# Neural-network predictions

crystal; functional; remark; result
GeSn (9.375% Sn)/Hg0.3125Zn0.6875S0.5Se0.5 heterostructure grown on Si0.5Ge0.5(001); ML-HSE06 + spin-orbit coupling; this method failed a lab check; E_c(Hg0.3125Zn0.6875S0.5Se0.5) - E_c(Ge0.90625Sn0.09375) -0.37 eV
InGaAs (75% In)/AlGaSb (56.25% Al) heterostructure grown on In0.55Ga0.45As(001); ML-HSE06 + spin-orbit coupling; this method failed a lab check; E_c(Al0.5625Ga0.4375Sb) - E_c(In0.75Ga0.25As) 1.02 eV